Machine-learning estimates, not calculations

[surrogate r²SCAN+rVV10] Fd-3m LaRu2(111) on P63/mmc Re(10-10): work of separation = 3.46 J/m²
[surrogate r²SCAN+rVV10] P63/mmc hafnium(10-11) on I41/amd molybdenum monoboride (001): work of separation = 4.77 J/m²
[surrogate r²SCAN+rVV10] Fd-3m LiGa(111) on P63/mmc trititanium aluminide (0001): work of separation = 1.9 J/m²
[surrogate r²SCAN+rVV10] Cmcm zirconium monosilicide (001) on P63/mmc hafnium(10-10): work of separation = 3.71 J/m²
[surrogate r²SCAN+rVV10] R-3m PdCoO2(01-12) on Pm-3m HoTl(110): work of separation = 3.02 J/m²
[surrogate r²SCAN+rVV10] Fm-3m aluminum(100) on Im-3m iron(100): work of separation = 4.95 J/m²
[surrogate r²SCAN+rVV10] Cmcm ScGe(010) on Pmmn CuTe(001): work of separation = 1.02 J/m²
[surrogate r²SCAN+rVV10] Pm-3m TbHg(110) on P6/mmm LaGa2(0001): work of separation = 2.09 J/m²
[surrogate r²SCAN+rVV10] Fm-3m hafnium dodecaboride (110) on Fm-3m rubidium iodide (110) (remark: this method failed a lab check: work of separation): work of separation = 0.94 J/m²
[surrogate r²SCAN+rVV10] Fddd indium oxyfluoride (100) on R-3m MgAl2Se4(0001): work of separation = 0.45 J/m²
[surrogate r²SCAN+rVV10] Pnma K2SO4(100) on Fd-3m Mg2GeO4(111): work of separation = 1.38 J/m²
[surrogate r²SCAN+rVV10] Cmcm LaRh(001) on Pnnm iron diselenide (010) (remark: this method failed a lab check: work of separation): work of separation = 2.16 J/m²